Approximate values from a learned model for possibly hypothetical materials (not calculations).

crystal  symmetry  case  method  remark  result
Ag(001) on AlN(11−20) (wurtzite structure)  -  -  ML-r²SCAN+rVV10  this method failed a lab check  work of separation 1.2 J/m²
Ba4Fe6As2O21  P-1, #2  point defect V_As  ML-r²SCAN+rVV10 with HSE06 band edges  further charges may be stable  transition level above valence band (0/-1) 1.2 eV
Ba9Zn4N  I4/m, #87  -  ML-r2SCAN  -  formation energy -0.2 eV/atom
Y4TiO4Se4  C2/m, #12  -  ML-r2SCAN  -  static dielectric constant 34
AlF3  R-3c, #167  -  ML-r2SCAN  -  mean lattice thermal conductivity with one isotope of each element at 300 K by the Boltzmann equation in r2SCAN 21 W/(m K)
CdTl2SnAs4  I-42m, #121  -  ML-HSE06  -  estimated band gap 0.0 eV
La2GdCo4Cu5Ag5  P1  (201) surface  ML-r²SCAN+rVV10  -  work function 3.8 eV
melt-quenched amorphous Si0.73Mg0.27O1.436N0.196  -  -  ML-HSE06  a learned potential made the glass  estimated gap with tail states 4.8 eV
SrZrO3/KTaO3 heterostructure on a (001) BiScO3 substrate  -  -  an ML model of a dielectric-dependent hybrid+SOC  this method failed a lab check  hole barrier from the first layer into the second -0.4 eV
Sr4As2Se  I-42d, #122  -  ML-HSE06  -  electronic permittivity 6.9
AlNbO4  C2/m  -  ML-r2SCAN  -  static dielectric constant 13
Y5AlPd2  Pbam, #55  -  ML-r2SCAN  -  formation energy -0.6 eV/atom